Surrogate-model predictions

ML-estimated hybrid DFT (HSE06) run on InGaAs2 (P-4m2), Ru migration by the interstitial mechanism, ordered zinc-blende, charge +2 finished: migration barrier = 0.97 eV
surrogate hybrid DFT (HSE06) run on diamond cubic elemental silicon (Fd-3m), substitutional Bi atom complexed with a Fe interstitial finished: binding energy (positive if they attract) (Bi_Si(+1) + Fe_i(0) → Bi_Si–Fe_i(+1)) = 0.03 eV
ML-predicted hybrid DFT (HSE06) run on wurtzite gallium(III) nitride (P6_3mc), Ag_i migration, q = +1 finished: migration barrier = 0.82 eV
estimated DFT (r2SCAN) run on SiC (P63mc), W migration by the interstitial mechanism, 4H, charge +3 finished: migration barrier = 2.26 eV
ML-hybrid DFT (HSE06) run on anatase TiO2 (I41/amd), In on Ti's site next to Nb on Ti's site (remark: shallow levels aren't counted) finished: transition level below conduction band (+2/+1) = 3.03 eV
estimated hybrid DFT (HSE06) run on alpha-quartz SiO2 (P3221), Fe on Si's site next to Ga on O's site finished: binding energy (positive if they attract) (Fe_Si(-1) + Ga_O(0) → Fe_Si–Ga_O(-1)) = 1.3 eV
estimated hybrid DFT (HSE06) run on corundum (aluminium oxide), Ge at the Al position complexed with Se at the O position (remark: shallow levels aren't counted) finished: transition level above valence band (+3/+2) = 0.81 eV
ML-predicted hybrid DFT (HSE06) run on rhombohedral yttrium oxide fluoride (R-3m), Fe_i migration, q = +3 finished: migration barrier = 2.21 eV
surrogate hybrid DFT (HSE06) run on 2H-tungsten(IV) selenide, Ge at the W position complexed with Hf at the W position finished: binding energy (positive if they attract) (Ge_W(0) + Hf_W(-1) → Ge_W–Hf_W(-1)) = 0.2 eV
ML-predicted hybrid DFT (HSE06) run on hafnium zirconate (Pc), In at the Zr position complexed with La at the Hf position, ordered alloy finished: binding energy (positive if they attract) (In_Zr(0) + La_Hf(0) → In_Zr–La_Hf(0)) = 0.9 eV
estimated hybrid DFT (HSE06) run on In2O3 (Ia-3), Pt migration by the interstitial mechanism, bixbyite, charge 0 finished: migration barrier = 1.4 eV
estimated hybrid DFT (HSE06) run on indium gallium zinc oxide (P2/m), Si at the In position complexed with a Co interstitial, ordered alloy finished: binding energy (positive if they attract) (between neutral defects) = 0.01 eV